Estimates from a network trained on simulations for materials that may not exist (not simulated directly).

Calculations on DyRuB2 in Pnma with ML-PBEsol yield an incompressibility of 205 GPa.
Calculations on Ag2RbTe2 in P-3m1, no. 164 with ML-LDA yield an incompressibility of 33.7 GPa.
Calculations on La2Sc3Ga2ClO10 in P1 with ML-r²SCAN+rVV10 yield an incompressibility of 136 GPa.
Calculations on F6Pb2Sr in P-3m1, no. 164 with ML-r²SCAN+U yield an incompressibility of 76 GPa.
With ML-r²SCAN+rVV10, we obtain for ordered ZnTe0.8S0.2 in R3m, no. 160 an incompressibility of 56 GPa.
With ML-r²SCAN+rVV10, we obtain for Cl6Na3Tb in P21/c, no. 14 an incompressibility of 26.7 GPa.
With ML-r²SCAN+rVV10, we obtain for BaSrMgBi2 in Cmc21 an incompressibility of 31.1 GPa.
With ML-r²SCAN+D4, we obtain for Ga2O7Sb2Tl2 in P-3m1, no. 164 an incompressibility of 37.1 GPa.